Estimates from a network trained on simulations for known or invented materials (not simulated directly)

IrGa on diamond(001) was studied in ML-r²SCAN with HSE06 band edges (remark: this method failed a lab check), where its Schottky barrier height for electrons equals 4.68 eV. Within ML-r2SCAN, Be3FeGe3Bi3P5 [P-1] is found to have a bulk modulus K of 71 GPa. O on P's site in MgP2 [P43212] was studied in ML-r²SCAN with HSE06 band edges (remark: further charges may be stable), where its (+1/0) CTL above the VBM equals 1.05 eV. Within ML-r²SCAN+rVV10, AgAsTeS [Cc] (at 300 K) is found to have a lattice contribution to thermal conductivity in the isotopically pure limit of 0.57 W m⁻¹ K⁻¹. Within ML-r2SCAN, Cs3KSn4Hg6 [#146] is found to have an average electron effective mass of 0.62 mₑ. Within ML-r²SCAN+rVV10, BL ZnO (remark: this method failed a lab check) is found to have an ideal work of separation of 0.406 J/m^2. Substitutional praseodymium on the silver site in triclinic Ag2Mo2O7 was studied in ML-HSE06 (remark: further charges may be stable; 4f levels left out), where its (+1/0) CTL above the VBM equals 2.64 eV. Within ML-r2SCAN, the (12-32) surface of YIn3N4 [R-3m] is found to have a surface energy γ of 1.22 J/m^2. Within ML-r²SCAN+rVV10, a TaC(100) contact to ML HfSe2 is found to have an unrelaxed W_sep of 0.92 J/m^2. Within ML-r2SCAN, Mg2Sc2O5 [#160] is found to have an effective hole mass of 2.71 mₑ. A neutral zinc monovacancy in MnNi4Zn [#12] (Zn-rich regime) was studied in ML-r2SCAN, where its formation energy equals 1.97 eV. HgGe(PO4)2 [#12] (300 K) was studied in ML-r²SCAN+U, where its lattice contribution to thermal conductivity in the isotopically pure limit equals 4.1 W m⁻¹ K⁻¹.